Estimates for ideal, clean interfaces

{"compound": "NaCl-type TbAs(100)/orthorhombic PtGeSe(010) interface", "method": "ML-estimated r²SCAN+rVV10", "remark": "this method failed a lab check: work of separation", "ideal work of separation (W_sep) [J m⁻²]": 1.06}
{"compound": "orthorhombic Cu3Ge(100)/orthorhombic TcP3(100) interface", "method": "ML-estimated r²SCAN+rVV10", "remark": "this method failed a lab check: work of separation", "ideal work of separation (W_sep) [J m⁻²]": 2.14}
{"compound": "P6/mmm LaCu2(10-11) on Fm-3m NdTe(100)", "method": "ML-estimated r²SCAN+rVV10", "ideal work of separation (W_sep) [J m⁻²]": 1.31}
{"compound": "bcc Cr(100)/hexagonal Hf(10-11) interface", "method": "ML-estimated r²SCAN+rVV10", "ideal work of separation (W_sep) [J m⁻²]": 3.41}
{"compound": "cubic Rb2TeCl6(111)/trigonal La2O2Se(0001) interface", "method": "ML-estimated r²SCAN+rVV10", "ideal work of separation (W_sep) [J m⁻²]": 0.49}
{"compound": "cubic YZn(111)/rhombohedral AlF3(10-11) interface", "method": "ML-estimated r²SCAN+rVV10", "remark": "this method failed a lab check: work of separation", "ideal work of separation (W_sep) [J m⁻²]": 1.5}
{"compound": "F-43m GaSb(110) on F-43m InP(100)", "method": "ML-estimated r²SCAN+rVV10", "ideal work of separation (W_sep) [J m⁻²]": 1.09}
{"compound": "F-43m InP(110) on Immm CsO(010)", "method": "ML-estimated r²SCAN+rVV10", "ideal work of separation (W_sep) [J m⁻²]": 0.45}
{"compound": "β-Mn-type Mo3Al2C(110)/hexagonal NiAs(10-10) interface", "method": "ML-estimated r²SCAN+rVV10", "ideal work of separation (W_sep) [J m⁻²]": 2.78}
{"compound": "monoclinic Al2O3(100)/tetragonal BaO2(110) interface", "method": "ML-estimated r²SCAN+rVV10", "ideal work of separation (W_sep) [J m⁻²]": 0.77}
{"compound": "orthorhombic GaO2H(100)/MoSi2-type OsAl2(001) interface", "method": "ML-estimated r²SCAN+rVV10", "ideal work of separation (W_sep) [J m⁻²]": 1.81}
{"compound": "P63/mmc TiSe(10-10) on Fd-3m LuIr2(100)", "method": "ML-estimated r²SCAN+rVV10", "ideal work of separation (W_sep) [J m⁻²]": 2.78}